Calculated results with some random noise added

approximate r2SCAN meta-GGA gives P diffusing interstitially in bixbyite scandium(III) oxide (#206) (charge state -1) a migration barrier (in all three dimensions) of 1.09 eV.
approximate r2SCAN meta-GGA gives Ti diffusing interstitially in rock salt magnesium monoxide (#225) (charge state +4) (remark: In r2SCAN another form that isn't compact lies up to 0.3 eV below the one that the barrier counts from) a migration barrier (in all three dimensions) of 1.68 eV.
approximate r2SCAN meta-GGA gives Hf diffusing interstitially in wurtzite aluminium nitride (#186) (charge state +4) (remark: In r2SCAN a form with the displaced host atom further from the guest, or the host further rearranged, lies up to 0.6 eV below the lowest compact form) a migration barrier (within the (0 0 1) plane) of 1.82 eV.
approximate HSE06 hybrid DFT gives Pd diffusing interstitially in bulk 2H-molybdenum(IV) sulfide (#194) (charge state 0) a migration barrier (within the (0 0 1) plane) of 0.48 eV.
approximate HSE06 hybrid DFT gives the Al–vacancy pair moving on the In sublattice in zinc blende indium monophosphide (#216) (charge state -3) a migration barrier (in all three dimensions) of 2.09 eV.
approximate r2SCAN meta-GGA predicts that La diffusing interstitially in ordered ferroelectric Hf0.5Zr0.5O2 (#7) (charge state +3) (remark: r2SCAN's barrier changed by -0.43 eV from the smaller supercell to the larger, so it may not be converged in the cell's size; In r2SCAN a form with the displaced host atom further from the guest, or the host further rearranged, lies up to 0.4 eV below the lowest compact form; The r2SCAN search in 96 sites also met a path whose top is at only about 2.9 eV; The lowest form's or the saddle's largest moves, in the smaller cell and then in HSE06, add up to over 0.8 Å, so HSE06's value is less sure) has a migration barrier (along [0 0 1]) of 2.95 eV.
approximate r2SCAN meta-GGA predicts that Zn diffusing interstitially in orthorhombic disilicon dinitride oxide (#36) (charge state 0) has a migration barrier (along [0 0 1]) of 0.38 eV.
approximate r2SCAN meta-GGA predicts that Ni diffusing interstitially in zinc blende boron nitride (#216) (charge state 0) has a migration barrier (in all three dimensions) of 1.1 eV.